# Properties predicted by machine learning for possibly hypothetical materials

formula	method	remark	n-type Schottky barrier [eV]
ML SnSe<sub>2</sub> supported on PdBi<sub>2</sub>	ML-r²SCAN+rVV10 with HSE06 band edges	this method failed a lab check	0.08